At the ML-r2SCAN level, SrNiTiAl₅ intermetallic (space group Imm2, orthorhombic) shows a bulk modulus K of 80 GPa.
At the ML-r2SCAN+rVV10 level, K2CoTa2O7 (space group C2) shows a bulk modulus K of 127 GPa.
At the ML-r2SCAN level, ZrTiRh₆ intermetallic (space group P6₃/mmc, hexagonal) shows a bulk modulus K of 242 GPa.
According to ML-r2SCAN+U, β-RbNdMo₂O₈ has a bulk modulus K of 35.4 GPa.
At the ML-r2SCAN level, B₂O₃ (boron oxide) (space group R3̄, rhombohedral) shows a bulk modulus K of 20.4 GPa.
At the ML-r2SCAN+rVV10 level, the rubidium potassium sulfide RbKS (space group Pnma, orthorhombic) shows a bulk modulus K of 21.2 GPa.
At the ML-r2SCAN+U level, the calcium magnesium iron oxide CaMgFe₂O₅ (space group Cmcm, orthorhombic) shows a bulk modulus K of 167 GPa.
According to ML-r2SCAN, Ti₆CrGa₅ intermetallic (space group Immm, orthorhombic) has a bulk modulus K of 124 GPa.
At the ML-r2SCAN+rVV10 level, the thallium bismuth selenide Tl₉BiSe₆ (space group I4/m, tetragonal) shows a bulk modulus K of 29.9 GPa.
At the ML-PBEsol level, LaPdPt (space group P63/mmc) shows a bulk modulus K of 121 GPa.
At the ML-r2SCAN level, MoSbIn2 (space group I4/mmm) shows a bulk modulus K of 94 GPa.
At the ML-r2SCAN+rVV10 level, Ca₂AgMg₃ intermetallic (space group Cm, monoclinic) shows a bulk modulus K of 35.1 GPa.
At the ML-r2SCAN level, the chromium molybdenum fluoride CrMoF₆ (space group R3̄, rhombohedral) shows a bulk modulus K of 33.8 GPa.
At the ML-r2SCAN level, LuMnIn₂ intermetallic (space group P2₁/m, monoclinic) shows a bulk modulus K of 66 GPa.
At the ML-r2SCAN level, V₄RhGa₃ intermetallic (space group P4/mmm, tetragonal) shows a bulk modulus K of 145 GPa.
According to ML-PBEsol, ThPt intermetallic (space group P6₃/mmc, hexagonal) has a bulk modulus K of 126 GPa.
At the ML-r2SCAN level, La3DyS4 (space group Cmmm) shows a bulk modulus K of 89 GPa.
According to ML-r2SCAN, Li3BaSb2 (space group C2/m) has a bulk modulus K of 30.0 GPa.
At the ML-r2SCAN level, Cr₂Si₂Ni₁₆Ir₇Pd₂ (space group Pbam, orthorhombic) shows a bulk modulus K of 240 GPa.
According to ML-r2SCAN+rVV10, the copper yttrium fluoride CuYF₆ (space group P2₁/c, monoclinic) has a bulk modulus K of 47.5 GPa.
At the ML-r2SCAN level, Al3Tl3WO12 (space group P-1) shows a bulk modulus K of 164 GPa.
According to ML-r2SCAN+rVV10, Sr2B2S5 (space group P1) has a bulk modulus K of 33.5 GPa.
At the ML-r2SCAN+rVV10 level, Ti2GeSe2 (space group R-3m) shows a bulk modulus K of 47.3 GPa.
According to ML-r2SCAN, Gd6SiSb2 (space group P-62m) has a bulk modulus K of 63 GPa.